bilayer SiCr$_2$S$_4$ (space group 186) | ML-r2SCAN+rVV10 (remark: this method failed a lab check) | separation energy per unit area 0.327 J/m²
BiGeTe$_3$ (2L) | ML-r2SCAN+rVV10 (remark: this method failed a lab check) | separation energy per unit area 0.291 J/m²
Ti$_2$PdTe$_6$ (2L) | ML-r2SCAN+rVV10 (remark: this method failed a lab check) | separation energy per unit area 0.372 J/m²
TaPSe$_4$ (2L) | ML-r2SCAN+rVV10 (remark: this method failed a lab check) | separation energy per unit area 0.294 J/m²
bilayer WGeTeO6 | ML-r2SCAN+rVV10 (remark: this method failed a lab check) | separation energy per unit area 0.528 J/m²
CsHg$_5$Cl$_{11}$ (2L) | ML-r2SCAN+rVV10 (remark: this method failed a lab check) | separation energy per unit area 0.375 J/m²
LuTe$_3$ (2L) | ML-r2SCAN+rVV10 (remark: this method failed a lab check) | separation energy per unit area 0.391 J/m²
PIrO$_4$(OH) (2L) | ML-r2SCAN+rVV10 (remark: this method failed a lab check) | separation energy per unit area 0.492 J/m²
PbBi$_2$Te$_4$ (2L) | ML-r2SCAN+rVV10 (remark: this method failed a lab check) | separation energy per unit area 0.307 J/m²
bilayer BaCl2 | ML-r2SCAN+rVV10 (remark: this method failed a lab check) | separation energy per unit area 0.287 J/m²
PtVTe$_4$ (2L) | ML-r2SCAN+rVV10 (remark: this method failed a lab check) | separation energy per unit area 0.404 J/m²
double-layer Ga (group no. 64) | ML-r2SCAN+rVV10 (remark: this method failed a lab check) | separation energy per unit area 0.362 J/m²
CrPSe$_3$ (2L) | ML-r2SCAN+rVV10 (remark: this method failed a lab check) | separation energy per unit area 0.287 J/m²
TaFe$_2$Te$_2$ (2L) | ML-r2SCAN+rVV10 (remark: this method failed a lab check) | separation energy per unit area 0.370 J/m²
LuHf$_2$Br$_2$ (2L) | ML-r2SCAN+rVV10 (remark: this method failed a lab check) | separation energy per unit area 0.306 J/m²
Cd$_2$Ga$_2$Se$_5$ (2L) | ML-r2SCAN+rVV10 (remark: this method failed a lab check) | separation energy per unit area 0.274 J/m²